| crystal | symmetry | system | method | remark | result |
|---|---|---|---|---|---|
| Sr5PdNb36O96 (11-1) surface | No. 6 | from the bulk band edges | ML-HSE06 | - | ionization energy 7.72 eV |
| interface of LaScO3 with LaSc0.5Al0.5O3 on a (001) YScO3 substrate | - | - | an ML model of a dielectric-dependent hybrid+SOC | this method failed a lab check | valence band offset of the first layer with respect to the second layer 0.07 eV |
| Y2Al | No. 12 | - | ML-r2SCAN+rVV10 | - | bulk modulus 54 GPa |
| TiAl(101)–SrMoO4(001) interface | - | - | ML-r2SCAN+rVV10 with HSE06 band edges | - | Φ_Bn 0.60 eV |
| amorphous Al-Hf-Zr-La-O-N (cation ratio Al:Hf:Zr:La = 56:19:16:9, N/(N+O) = 0.66) | - | - | ML-r2SCAN+rVV10 | a learned potential made the glass | E 159 GPa |
| RbFeF4 | No. 11 | - | ML-r2SCAN+U, with HSE06's ε∞ | - | static dielectric constant κ 7.5 |
| ZrGa/InAlAs2(001) Schottky junction | - | - | ML-r²SCAN | - | interfacial energy -0.13 J/m² |
| Co15Pt5Cu3Ge | No. 164 | - | ML-r²SCAN | - | enthalpy of formation -0.04 eV/atom |
| Mo(110)–GaN(10−10) interface | - | - | ML-r2SCAN+rVV10 with HSE06 band edges | - | Φ_Bn 1.13 eV |
| BiSnO4 | No. 7 | - | ML-HSE06 | - | high-frequency dielectric constant ε_∞ 5.37 |
| Si3AuNi2N3 (011) surface | No. 66 | - | ML-PBEsol | - | E_vac − E_F 5.10 eV |
| interface of Al0.3125Ga0.6875As0.9375Sb0.0625 with Al0.25In0.75P on a (110) GaAs substrate | - | - | ML-HSE06+SOC | this method failed a lab check | valence band offset of the first layer with respect to the second layer 0.43 eV |
| CaLuScO4 (001) surface | No. 62 | - | ML-r²SCAN | - | surface energy γ 1.20 J/m² |
| BiGeTe3 | No. 148 | - | ML-GW (G₀W₀@HSE06) | - | estimated bandgap 0.85 eV |
| Si0.09375Ge0.90625/In0.0625Al0.9375As on GaAs(110) | - | - | ML-HSE06+SOC | this method failed a lab check | conduction band offset of the second layer with respect to the first layer 0.04 eV |
| Cu2AuZn3 (132) surface | No. 71 | - | an ML model of the study of adsorption in HSE06+D4 (starting from r2SCAN's structures) | - | CO adsorption energy (HSE06+D4) -0.64 eV |
| amorphous Si–Se–S (23 at.% Si, 30 at.% Se and 47 at.% S) | - | - | an ML model of a learned potential | - | volumetric mass density 2.34 g/cm3 |
| Sr2Y2O5 | P-3m1 | - | ML-r²SCAN | - | enthalpy of formation -3.43 eV/atom |
| largely disordered Y3Mg on amorphous HfO2 with 2 O/nm² between them | - | - | ML-r²SCAN | a learned potential made the glass | unrelaxed interfacial separation energy per unit area 4.04 J/m² |
| MgTi4N5 (11-1) surface | No. 12 | - | ML-r²SCAN | - | surface energy γ 1.62 J/m² |
| Ti(10-10) (P6_3/mmc) covered by Li2O(111) (Fm-3m) | - | - | ML-r2SCAN+rVV10 | this method failed a lab check | work of separation W_sep 1.52 J/m² |
| SmBe2ScS5 | No. 36 | - | ML-r2SCAN+rVV10 | - | m_e* 0.69 m0 |
| CuC3N3H4I | No. 2 | - | ML-r2SCAN+rVV10 | - | bulk modulus 18.2 GPa |
| Mg6SeS5 | No. 12 | F-on-Se substitution (F_{Se}) | ML-DD-RSH-CAM | further charges may be stable | trap level E_t − E_v (+/0) 3.84 eV |
| HfCu2Ge2Pt2O13 | No. 1 | - | ML-r2SCANh | without LO-TO splitting | highest optical phonon frequency at Γ 777 cm^-1 |
| Bi(IO3)(SeO4) | P21/c | - | ML-r²SCAN | - | electronic part of the relative permittivity at the r²SCAN level 4.22 |
| Sr3InSb5S12 | No. 26 | S vacancy defect (v_{S}), at the chemical potential limit most favorable to the defect | ML-r2SCAN+rVV10 with HSE06 band edges | further charges may be stable | E_form (E_F at midgap) 0.80 eV |
| Sc2Au4Zn5 | No. 2 | - | ML-r²SCAN | - | ħω_p 3.78 eV |
| amorphous TaHfOx (Ta:Hf = 63:37) | - | - | ML-r2SCAN with HSE06's shift | a learned potential made the glass; this method failed a lab check | estimated band gap energy by the Tauc method 4.77 eV |
| C5H6N2O5 | No. 2 | - | ML-r²SCAN | - | m_e* 5.9 m0 |
| Ir(111)–Mo2C(101) interface | - | - | ML-r2SCAN+rVV10 | this method failed a lab check | work of separation W_sep 4.45 J/m² |
| Sc2Ga3F15 | No. 12 | - | ML-r2SCAN+U and HSE06 | - | static dielectric constant κ 6.6 |